Learned estimates of DFT results for real and hypothetical materials:

ZrIr3 contact on InGaAs2(110) / ML-r2SCAN / interfacial energy γ 0.70 J/m²
diamond-structured C(001) covered by Ru(0001) / ML-r2SCAN+rVV10 with HSE06 band edges / barrier height ΦBn 4.46 eV
Mo4CuMn2O15 (space group I4/mmm) / ML-r2SCAN / rigidity modulus 28.2 GPa
ordered ScSb0.75As0.25 (space group Pm) / ML-r2SCAN / ωp 1.91 eV